Machine-learning estimates, not calculations

Calculations on a P42/mnm TaO2(110)/Ibam Ba2ZnSb2(010) junction with ML-estimated r²SCAN+rVV10 (remark: this method failed a lab check: work of separation) yield a work of separation of 0.8 J/m².